A machine-learned model estimated all of the following values to approximate the stated functional; they are not calculations or measurements. Some random noise has been added.

The table lists the ML-estimated HSE06 total binding energy (fully separated minus clustered, neutral charge states throughout) for the vacancy-centred GeP3V cluster in silicon as 5.6 eV.
Based on ML-estimated r2SCAN, the segregation energy (dopant energy at the best interface site minus that inside the semiconductor) for the Pd interstitial placed at the Be-on-Si(110) interface (remark: an idealized interface) is estimated at -1.6 eV.
Method: ML-estimated r2SCAN+rVV10; property: work of separation (relaxed separated slabs minus the joined interface, per unit area, with the impurity on its preferred side); structure: an overlayer of NiAl(110) on ZrSi(111) (FeB structure) with 0.56 ML of Zr at the buried interface (remark: this method has passed no lab check, and failed one on pairs that react); value: 3.3 J/m2.
In the ML-estimated r2SCAN description of the LaGe (relaxed from COD 7222537)/SiGe(110) interface with Mo at an interstitial site (remark: an idealized interface), the segregation energy (negative when the best interface site is more stable than a site inside the semiconductor) is about -1.44 eV.
The short answer is that the ML-estimated r2SCAN interfacial dopant segregation energy for the S-on-Ge substitution at an interface site in the Hf5Si3/Ge(001) stack (remark: an idealized interface) is -3.6 eV.
Q: What is the ML-estimated HSE06 pairwise binding energy for Cl at an interstitial site adjacent to an interstitial Ru atom in Cu2O (Pn-3m) (remark: all defects neutral)? A: 2.3 eV.
Question: For a single Ru interstitial placed at the Zr-on-Si(111) interface (remark: an idealized interface), what is the interfacial segregation energy (energy at the preferred interface site, taking the semiconductor interior as zero) in ML-estimated r2SCAN? Answer: -3.0 eV.
For the BaGe (relaxed from COD 2311050)/Si(111) heterointerface hosting S substituting for Si (remark: an idealized interface), the energy of segregation (dopant at the optimal interface site minus dopant in the semiconductor) at the ML-estimated r2SCAN level of theory is -4.0 eV.
Note that the ML-estimated r2SCAN+rVV10 relaxed separation energy per unit area for the W(110)/α-cristobalite-type SiO2(111) interface after the addition of 1.0e15 atoms/cm² of C (remark: this method failed a lab check: a work of adhesion's change between two substrates) is about 1.2 J/m2.
At the ML-estimated r2SCAN level, the segregation energy for the Er5Si3/Si(111) interface with an interstitial C atom (remark: an idealized interface) is -3.4 eV.
